Values estimated by a neural network for materials that may not exist (not calculations).

- In0.6875Al0.1875Ga0.125As0.6875P0.3125/Zn0.375Cd0.5Mg0.125Se heterojunction, strained to GaAs0.5625Sb0.4375 (110): ML-HSE06+SOC (remark: this method failed a lab check) valence-band edge of In0.6875Al0.1875Ga0.125As0.6875P0.3125 above that of Zn0.375Cd0.5Mg0.125Se 0.8 eV
- Zn0.1875Cd0.125Mg0.6875S/InP heterojunction, strained to InP (110): ML-HSE06+SOC (remark: this method failed a lab check) valence-band edge of Zn0.1875Cd0.125Mg0.6875S above that of InP -1.4 eV
- MgS/AlSb on GaSb(001): ML-HSE06+SOC (remark: this method failed a lab check) valence-band edge of MgS above that of AlSb -2.3 eV
- InAlAs (75% In)/AlAsSb (56.25% Sb) heterojunction, strained to GaSb (001): ML-HSE06+SOC (remark: this method failed a lab check) valence-band edge of In0.75Al0.25As above that of AlAs0.4375Sb0.5625 -0.1 eV
- AlGaAs (50% Al)/AlGaAs (87.5% Al) heterojunction, strained to InP (001): ML-HSE06+SOC (remark: this method failed a lab check) valence-band edge of Al0.5Ga0.5As above that of Al0.875Ga0.125As 0.2 eV
- InAlAs (50% In)/InP heterojunction, strained to ZnTe (110): ML-HSE06+SOC (remark: this method failed a lab check) valence-band edge of In0.5Al0.5As above that of InP 0.2 eV
- AlGaAs (43.75% Al)/GaAs heterojunction, strained to InP (001): ML-HSE06+SOC (remark: this method failed a lab check) valence-band edge of Al0.4375Ga0.5625As above that of GaAs -0.2 eV
- InAs0.3125P0.6875/In0.8125Al0.1875As on InAs(001): ML-HSE06+SOC (remark: this method failed a lab check) valence-band edge of InAs0.3125P0.6875 above that of In0.8125Al0.1875As -0.1 eV
- InGaAs (18.75% In)/GaAsP (6.25% P) heterojunction, strained to InP (001): ML-HSE06+SOC (remark: this method failed a lab check) valence-band edge of In0.1875Ga0.8125As above that of GaAs0.9375P0.0625 -0.1 eV
- In0.75Ga0.25As0.5625P0.4375/In0.6875Ga0.3125As0.4375Sb0.5625 heterojunction, strained to In0.9375Ga0.0625P (110): ML-HSE06+SOC (remark: this method failed a lab check) valence-band edge of In0.75Ga0.25As0.5625P0.4375 above that of In0.6875Ga0.3125As0.4375Sb0.5625 -0.9 eV
- In0.5Al0.5As0.4375Sb0.5625/In0.875Ga0.125As0.875Sb0.125 on InP(001): ML-HSE06+SOC (remark: this method failed a lab check) valence-band edge of In0.5Al0.5As0.4375Sb0.5625 above that of In0.875Ga0.125As0.875Sb0.125 0.1 eV
- In0.375Al0.625As0.375P0.625/Al0.875Ga0.125As0.625Sb0.375 on GaP(001): ML-HSE06+SOC (remark: this method failed a lab check) valence-band edge of In0.375Al0.625As0.375P0.625 above that of Al0.875Ga0.125As0.625Sb0.375 -0.8 eV